Machine-learning estimates, not calculations

Ho(10-11)/YH2(110) junction / estimated r2SCAN+rVV10 / work of separation 1.97 J/m²
NbO(100)/Ag2BaGeS4(001) junction / estimated r2SCAN+rVV10 (remark: this method failed a lab check: work of separation) / work of separation 2.4 J/m²
CdSnP2(100)/Ba3In2O6(001) junction / estimated r2SCAN+rVV10 / work of separation 0.81 J/m²
cubic CdS(110)/NaYS2(10-14) junction / estimated r2SCAN+rVV10 / work of separation 0.67 J/m²
NbP(103)/Au(111) junction / estimated r2SCAN+rVV10 / work of separation 1.96 J/m²
VN(100)/ZrB2(11-20) junction / estimated r2SCAN+rVV10 / work of separation 2.88 J/m²
Pnma Ni2Ge(100) on Pnma SrH2(100) / estimated r2SCAN+rVV10 (remark: this method failed a lab check: work of separation) / work of separation 1.93 J/m²
YZn(100)/Bi2TeO6(010) junction / estimated r2SCAN+rVV10 (remark: this method failed a lab check: work of separation) / work of separation 6.64 J/m²
Pd13Te3(100)/YPtSb(100) junction / estimated r2SCAN+rVV10 (remark: this method failed a lab check: work of separation) / work of separation 2.47 J/m²
YNi2(100)/CaMgC2O6(10-14) junction / estimated r2SCAN+rVV10 (remark: this method failed a lab check: work of separation) / work of separation 0.91 J/m²
K3P(10-10)/Ba3SiO5(110) junction / estimated r2SCAN+rVV10 / work of separation 0.89 J/m²
Fm-3m Pd(110) on Pnma LaGaO3(100) / estimated r2SCAN+rVV10 (remark: this method failed a lab check: work of separation) / work of separation 1.6 J/m²
Ni(111) on Sr-ended SrHfO3(010) (orthorhombic perovskite structure) / estimated r2SCAN+rVV10 (remark: this method failed a lab check: a work of adhesion's change between two substrates) / work of separation 1.33 J/m²
CaWO4(101)/AgAlS2(110) junction / estimated r2SCAN+rVV10 / work of separation 0.68 J/m²
cubic ZnS(110)/BiFeO3(11-20) junction / estimated r2SCAN+rVV10 / work of separation 1.23 J/m²
P6/mmm ZrB2(0001) on R-3m Sb(0001) / estimated r2SCAN+rVV10 / work of separation 2 J/m²
P6/mmm NbB2(10-11) on Fd-3m MgCu2(110) / estimated r2SCAN+rVV10 / work of separation 2.64 J/m²
I41/amd Sn(110) on Fddd RuAl2(001) / estimated r2SCAN+rVV10 (remark: this method failed a lab check: work of separation) / work of separation 2.05 J/m²
ThTe(110)/MoP(0001) junction / estimated r2SCAN+rVV10 / work of separation 3.14 J/m²
Fm-3m NbN(100) on P63mc PbI2(0001) [4H polytype] / estimated r2SCAN+rVV10 (remark: this method failed a lab check: work of separation) / work of separation 0.44 J/m²
NdHg(110)/LaCuO3(01-12) junction / estimated r2SCAN+rVV10 / work of separation 5.41 J/m²
Ta2Se(001)/monoclinic ZrO2(11-1) junction / estimated r2SCAN+rVV10 (remark: this method failed a lab check: work of separation) / work of separation 0.43 J/m²
ZrSi2(001)/RbTbS2(10-14) junction / estimated r2SCAN+rVV10 (remark: this method failed a lab check: work of separation) / work of separation 0.75 J/m²
interface between Fe(110) and LiF(001) / estimated r2SCAN+rVV10 (remark: this method failed a lab check: a work of adhesion's change between two substrates) / work of separation 0.41 J/m²